Cu2GeS3 (space group Cmc21, No. 36) | ML-r²SCAN | static permittivity 12.3
ordered K0.125Na0.375Li0.5AlO2 (space group P2/c, No. 13) | ML-r²SCAN and r²SCAN+rVV10 | static permittivity 8.5